Machine-learned estimates follow: all values approximate what the named method would give, and none is a calculation or measurement. Some random noise has been added.

Entry for As on a host lattice site located at the Si(001)/YSb (rock salt) boundary (remark: an idealized interface): estimated r2SCAN segregation energy = -1.4 eV.
In estimated r2SCAN, the segregation energy per dopant atom associated with the YSe/Si(001) heterointerface hosting Sc at an interstitial site (remark: an idealized interface) is -1.6 eV.
For the interfacial segregation energy for the Zr_i defect at the boundary between Si(001) and a film of Au2Ga (remark: an idealized interface), the estimated r2SCAN value is -2.9 eV.
Note that the estimated r2SCAN dopant segregation energy (best interface site relative to the semiconductor interior, negative if the interface is preferred) for a single Ta interstitial in the interfacial region of Mo3Ge/SiGe(110) (remark: an idealized interface) is about -2.8 eV.
Estimated r2SCAN | a single B interstitial in the interfacial region of RhSi (FeSi type)/Si(001) (remark: an idealized interface) | segregation energy (final minus initial energy as the dopant leaves the semiconductor interior for the best interface site) | -4.1 eV
System: an extra Zn atom between lattice sites at the interface of ScPt3 on Si(111) (remark: an idealized interface); functional: estimated r2SCAN; segregation energy (energy change on moving the dopant from inside the semiconductor to its most stable interface site): -2.4 eV.
In the case of Be on a host lattice site at the interface of Ti3Rh5 on Si(111) (remark: an idealized interface), the dopant segregation energy from estimated r2SCAN is -1.9 eV.
The entry for one Te atom in place of a host Si atom sitting between the TaRu film and the Si(111) surface (remark: an idealized interface) records the estimated r2SCAN segregation energy per atom (most stable interface position minus a position inside the semiconductor) as about -2.26 eV.
When substitutional Zn on the Si site at the interface of Si(001) with an overlayer of Zr5Ge3 (remark: an idealized interface) is treated with estimated r2SCAN, the segregation energy (negative when the best interface site is more stable than a site inside the semiconductor) is -2.0 eV.
Property: interfacial dopant segregation energy; system: CoSi2 on Ge(111) with the S interstitial at the interface (remark: an idealized interface); estimated r2SCAN value: -1.2 eV.
The estimated r2SCAN data give the segregation energy (dopant energy at the best interface site minus that inside the semiconductor) for one Te atom in place of a host Si atom where WGe2 meets Si(111) (remark: an idealized interface) as about -1.92 eV.
The estimated r2SCAN prediction for the best-site segregation energy (interface minus semiconductor interior) of one Se atom in place of a host Si atom at the SiGe(110) face beneath a layer of Ir2Si (remark: an idealized interface) is -1.5 eV.
According to estimated r2SCAN, the segregation energy (energy change on moving the dopant from inside the semiconductor to its most stable interface site) for Ga on a host lattice site at the interface of HfSn (relaxed from COD 2310242) on Ge(001) (remark: an idealized interface) equals about -0.4 eV.
We consider Al on the Si sublattice at the interface of NbGe2 on Si(111) (remark: an idealized interface), for which the estimated r2SCAN dopant segregation energy (best interface site relative to the semiconductor interior, negative if the interface is preferred) is -1.2 eV.
For the C-on-Si substitution placed at the Tl-on-SiGe(001) interface (remark: an idealized interface), the energy of segregation (dopant at the optimal interface site minus dopant in the semiconductor) at the estimated r2SCAN level of theory is 0.0 eV.
